Surrogate-model predictions (not simulated directly)

Compound & Space group & System & Functional & Remark & Result \\
\hline
Y8CuMg2 & C2/m, #12 & - & ML-r2SCAN meta-GGA & - & heat of formation 0.0 eV/atom \\
Ca3GaAs3 & Pnma, #62 & C-on-As substitution & ML-HSE06 hybrid DFT & further charges may be stable & transition level ε(0/-1) measured from the VBM 0.0 eV \\
InGa3Ge9PdRu12 & I-4m2 & - & ML-r2SCAN meta-GGA & - & direction-averaged coefficient of linear thermal expansion (CLTE) at room temperature 9 ×10⁻⁶ K⁻¹ \\
HfMg2InBiPd3 & Ima2, #46 & - & ML-PBEsol+SOC & - & bulk resistivity at room temperature 42 μΩ-cm \\
(10-12) Zr5Bi3O surface & P63/mcm, #193 & - & ML-r2SCAN+rVV10 & - & vacuum work function 3.7 eV \\
(011) TlBi4N2O12 surface & P1, #1 & from the bulk band edges & ML-r2SCAN meta-GGA & - & IP 6.2 eV \\
CdZn2Se3 & Cc, #9 & As-on-Se substitution & an ML model of the study of a defect (r2SCAN+rVV10, against HSE06's band edges) & further charges may be stable & defect formation energy (DFE) with EF at the center of the band gap, under defect-favoring growth conditions 0.7 eV \\
Ca2TiO4 & Pnma, #62 & interstitial Ti, under the most favorable growth conditions for the defect & ML-r2SCAN with HSE06 band edges & further charges may be stable & defect formation energy E^f for a mid-gap Fermi level 0.3 eV \\
ordered TaTe1.5S0.5 & P-1, #2 & - & ML-r2SCAN+rVV10 & - & estimated energy gap 0.0 eV \\
SnAsSe & Immm & - & ML-r2SCAN meta-GGA & - & estimated energy gap 0.0 eV \\
La6Mg2FeCo13Ir2 & R3m, #160 & - & ML-r2SCAN meta-GGA & - & unscreened plasma frequency 1.9 eV \\
BaCu11Au & C2/m & (131) surface & ML-r2SCAN meta-GGA & - & E_surf 1.1 J/m2 \\